According to ML-HSE, a (11-1)-oriented C11H11N3O2 surface in Cc (from the bulk band edges) has an ionization potential of 6.0 eV.
At the ML-r2SCAN+rVV10 level, a (0001)-oriented Cu6NaKS4 surface in P-3m1 (from the bulk band edges) shows an ionization potential of 3.2 eV.
According to ML-r2SCAN+rVV10, a (10-17)-oriented Se2I2S surface in R-3m (from the bulk band edges) has an ionization potential of 5.6 eV.
At the ML-r²SCAN level, the (10-2) surface of KCa(O2)2 in C2 (from the bulk band edges) shows an ionization potential of 4.2 eV.